crystal, method, result
rhombohedral TlErS2 (0001) with a monoclinic NbAs2 (10-1) overlayer, ML-r2SCAN+rVV10, interface dipole Δ 1.0 eV
half-Heusler ThNiSn (110)/cubic OsSi (110) interface, ML-r2SCAN+rVV10 with HSE06 band edges, conduction band step from the substrate to the film -1.0 eV